ScAg<sub>4</sub> contact on O-terminated diamond(111) by ML-r2SCAN with HSE06 band edges (remark: this method failed a lab check) -> n-type SBH 4.07 eV
RuSb contact on Ge(001) by ML-r2SCAN with HSE06 band edges (remark: this method failed a lab check) -> n-type SBH 0.65 eV
VIr<sub>3</sub> contact on O-terminated diamond(111) by ML-r2SCAN with HSE06 band edges (remark: this method failed a lab check) -> n-type SBH 3.66 eV
TaPd2 on 6H-SiC(000-1) by ML-r2SCAN with HSE06 band edges (remark: this method failed a lab check) -> n-type SBH 1.06 eV